Learned estimates of DFT results.

crystal & space group & system & method & remark & result \\
\hline
amorphous Zr75Bi25 oxide & - & - & ML-r²SCAN & a learned potential made the glass & static dielectric constant 25.4 \\
Y-Hg compound YHg₂ & Imma & - & ML-r²SCAN & without LO-TO splitting & top zone-centre optical mode 154 1/cm \\
Nb₂TiTe₃Se & R-3m & (0001) surface plane & ML-r²SCAN+rVV10 & - & work function 4.53 eV \\
PdBi2 & Pnnm & - & ML-r²SCAN & - & predicted band gap 0.00 eV \\
junction between InGaAs (In content 50%) and InGaAs (In content 25%) on ZnSe(110) & - & - & ML-HSE06 with spin–orbit coupling & this method failed a lab check & VBO (In₀.₅Ga₀.₅As relative to In₀.₂₅Ga₀.₇₅As) 0.08 eV \\
WAgP₂Se₆ homobilayer & - & - & ML-r²SCAN+rVV10 & this method failed a lab check & ideal work of separation 0.279 J/m² \\
potassium strontium arsenide (KSrAs) & P2₁/c & (100) surface plane & ML-r²SCAN+rVV10 & - & valence band maximum below the vacuum level 2.47 eV \\
potassium strontium tantalum fluoride (KSrTa₂F₁₂) & R-3m & - & ML-HSE06 & - & predicted band gap 0.77 eV \\
junction between InGaAs (In content 50%) and InAlAs (In content 75%) on InP(001) & - & - & ML-HSE06 with spin–orbit coupling & this method failed a lab check & CBO (In₀.₇₅Al₀.₂₅As relative to In₀.₅Ga₀.₅As) 0.17 eV \\
Sn3Zr on amorphous ZrO2 & - & - & ML-r²SCAN & a learned potential made the glass & W_sep (unrelaxed) 1.12 J/m² \\
TaCoTe₂ homobilayer & - & - & ML-r²SCAN+rVV10 & this method failed a lab check & ideal work of separation 0.372 J/m² \\
MnY₃GeSe₇ & P6₃ & (10-10) surface plane & ML-r²SCAN & - & surface energy 0.54 J/m² \\
magnesium molybdenum platinum oxide (MgMo₂Pt₂O₉) & Cmcm & (010) surface plane & an ML model of the study of adsorption in HSE06 (starting from r²SCAN+rVV10's structures) & - & E_ads of CO (HSE06) -1.05 eV \\
potassium tin oxide (K₄SnO₄) & P-1 & Cl atom occupying an O lattice site & ML-r²SCAN with HSE06 band edges & further charges may be stable & (+/0) thermodynamic transition level above the valence band edge 3.11 eV \\
zinc palladium zirconium oxide (Zn₂PdZrO₆) & Pm & O diffusion via vacancies, ion charge: -2, path: the easiest & ML-HSE06 on a learned potential's paths & - & E_m 1.04 eV \\
Sc₃Si₇Os & P-62m & (11-20) surface plane & ML-r²SCAN & - & work function 4.09 eV \\
Ga5C3P & P63/mmc & Fe on Ga's site & ML-r²SCAN with HSE06 band edges & further charges may be stable & (0/-) thermodynamic transition level above the valence band edge 0.90 eV \\
barium platinum arsenide (BaPt₄As₆) & C2/c & - & ML-r²SCAN & - & hole effective mass m_p* 0.43 m0 \\
junction between In₀.₇₅Ga₀.₂₅As₀.₅₆₂₅P₀.₄₃₇₅ and HgCdSe (Hg content 18.75%) on ZnTe(001) & - & - & ML-HSE06 with spin–orbit coupling & this method failed a lab check & CBO (Hg₀.₁₈₇₅Cd₀.₈₁₂₅Se relative to In₀.₇₅Ga₀.₂₅As₀.₅₆₂₅P₀.₄₃₇₅) -0.14 eV \\
TiNi2Ga on InGaP2(001) & - & - & ML-r²SCAN with HSE06 band edges & this method failed a lab check & electron Schottky barrier 0.66 eV \\
HoRhSi & P-62m & (10-10) surface & ML-r²SCAN & - & r²SCAN ΔE_ads(O) -2.59 eV \\
a-SiO₂/a-HfO₂ heterostructure with a ternary oxide interlayer of 75 cation% La and 25 cation% B & - & - & ML-r²SCAN & a learned potential made the glass; this method failed a lab check; the HfO2 is largely crystalline & ΔV_T -0.548 V \\
lutetium aluminum oxide (LuAlO₃) & R-3c & neutral O vacancy, under oxygen-rich conditions & ML-r²SCAN & - & defect formation energy 7.07 eV \\
Ba₁₀Si₂As₄P₇ & P-62m & (10-10) surface plane & ML-r²SCAN & - & surface energy 0.66 J/m² \\